- NdAsIn5 (P4/mmm), neutral arsenic vacancy, arsenic chemical potential at its upper limit: ML-r2SCAN unrelaxed formation energy 1.2 eV
- AlIn3P2Pt2 (R-3c), neutral aluminum vacancy, aluminum chemical potential at its upper limit: ML-r2SCAN unrelaxed formation energy 2.9 eV